cubic HfMo$_{2}$(100)/tetragonal CuGaSe$_{2}$(110) interface, lattice match 2
functional: ML-r2SCAN+rVV10 with HSE06 band edges
remark: this method failed a lab check
electron barrier height: 0.45 eV